Predictions of a model fitted to DFT (not simulated directly):

Q: What does ML-r²SCAN with HSE06 band edges give for the InP (100)/Mo₂C interface (remark: this method failed a lab check)?
A: The φBn is 0.31 eV.

Task: estimate the ML-r²SCAN with HSE06 band edges result for NbPt2 on InP(001) (remark: this method failed a lab check).
Answer: φBn 0.41 eV

Q: What does ML-r²SCAN with HSE06 band edges give for VP on AlGaN2(000-1) (remark: this method failed a lab check)?
A: The φBn is 1.27 eV.

Q: What does ML-r²SCAN with HSE06 band edges give for the CdS (0001̄)/ScIn₃ interface (remark: this method failed a lab check)?
A: The φBn is 0.11 eV.

Q: What does ML-r²SCAN with HSE06 band edges give for the AlGaSb₂ (001)/Pt₂Ga₃ interface (remark: this method failed a lab check)?
A: The φBn is 0.50 eV.

Q: What does ML-r²SCAN with HSE06 band edges give for the c-BN (110)/YCu₅ interface (remark: this method failed a lab check)?
A: The φBn is 2.56 eV.

Task: estimate the ML-r²SCAN with HSE06 band edges result for the AlN (0001)/Ni₂Si interface (remark: this method failed a lab check).
Answer: φBn 2.72 eV

Task: estimate the ML-r²SCAN with HSE06 band edges result for the InAlAs₂ (001)/ZrRu interface (remark: this method failed a lab check).
Answer: φBn 0.46 eV